This document contains no calculations or measurements, only machine-learned estimates of what each named method would give. Some random noise has been added.

The solute segregation energy (energy with the dopant at its preferred interface site less that with it in the semiconductor) for the In_Si substitutional defect placed at the TiAl2-on-Si(110) interface (remark: an idealized interface), according to ML-DFT (r2SCAN), is about -1.6 eV.
ML-DFT (r2SCAN) predicts the segregation energy (negative when the best interface site is more stable than a site inside the semiconductor) for WSi2 on Ge(001) with an interstitial Zr atom at the interface (remark: an idealized interface) to be -3.3 eV.
The best-site segregation energy that ML-DFT (r2SCAN) assigns to In on the Si sublattice located at the SiGe(001)/Ga boundary (remark: an idealized interface) is about -0.54 eV.
For Y2Au on Si(001) with substitutional B at the interface (remark: an idealized interface), ML-DFT (r2SCAN) gives the segregation energy per atom (most stable interface position minus a position inside the semiconductor) as about -1.60 eV.
What does ML-DFT (r2SCAN) give for the segregation energy (minimum dopant energy over interface sites minus its energy within the semiconductor) of one Fe atom in an interstitial position placed at the a-Ti0.8B0.2O1.63N0.18-on-SiGe(001) interface (remark: an idealized interface; a learned potential made the glass)? about -0.5 eV.
Note on substitutional C on the Si site in the interfacial region of a-Ga2O3/Si(001) (remark: an idealized interface; a learned potential made the glass): best-site segregation energy with ML-DFT (r2SCAN) is about -1.3 eV.
ML-DFT (r2SCAN) | an interface between Yb3Ge5 and Si(111) containing Zn occupying one Si site (remark: an idealized interface) | segregation energy (final minus initial energy as the dopant leaves the semiconductor interior for the best interface site) | about -1.15 eV
At the ML-DFT (r2SCAN) level, the dopant segregation energy (best interface site relative to the semiconductor interior, negative if the interface is preferred) for a-AlO1.29N0.14 on Si(001) with substitutional Sn on the Si site at the interface (remark: an idealized interface; a learned potential made the glass) is -0.6 eV.
Going by ML-DFT (r2SCAN), the interface segregation energy (lowest-energy interface site minus semiconductor bulk site) for YGe on Si(111) with an interstitial Co atom at the interface (remark: an idealized interface) should be -1.1 eV.
The ML-DFT (r2SCAN) data give the best-site segregation energy for a single Cu interstitial at the plane of contact between Mg and Si(111) (remark: an idealized interface) as about -1.5 eV.
In the case of an interstitial Ag atom at the Si(111) face beneath a layer of NbPt2 (relaxed from COD 1523673) (remark: an idealized interface), the segregation energy (energy change on moving the dopant from inside the semiconductor to its most stable interface site) from ML-DFT (r2SCAN) is -2.3 eV.
The segregation energy (final minus initial energy as the dopant leaves the semiconductor interior for the best interface site) that ML-DFT (r2SCAN) assigns to the GdSi2/Ge(001) interface with Mg at a site normally held by Ge (remark: an idealized interface) is -1.66 eV.
For substitutional Te on the Si site at an interface site in the ScZn12/Si(111) stack (remark: an idealized interface), the ML-DFT (r2SCAN) interface segregation energy (lowest-energy interface site minus semiconductor bulk site) is -1.11 eV.
In the case of an interstitial Mo atom at the plane of contact between Sr5Ge3 and SiGe(001) (remark: an idealized interface), the interface segregation energy (lowest-energy interface site minus semiconductor bulk site) from ML-DFT (r2SCAN) is -0.96 eV.
Turning to Al at an interstitial site at the plane of contact between a-Al0.6Ti0.4O1.7 and Si(001) (remark: an idealized interface; a learned potential made the glass), the ML-DFT (r2SCAN) interface segregation energy amounts to -2.5 eV.
Property: minimum segregation energy (interface minus semiconductor interior, at the most favourable site); system: an extra Mo atom between lattice sites at an interface site in the TaGe2 (CrSi2 type)/Si(110) stack (remark: an idealized interface); ML-DFT (r2SCAN) value: -2.6 eV.
Within ML-DFT (r2SCAN), the segregation energy (energy change on moving the dopant from inside the semiconductor to its most stable interface site) for a single Ag interstitial sitting between the ErAs film and the Si(001) surface (remark: an idealized interface) comes to about -2.8 eV.
The predicted segregation energy (energy change on moving the dopant from inside the semiconductor to its most stable interface site) for a single Ti interstitial at the boundary between Ge(001) and a film of Nb (remark: an idealized interface), using ML-DFT (r2SCAN), is -2.36 eV.
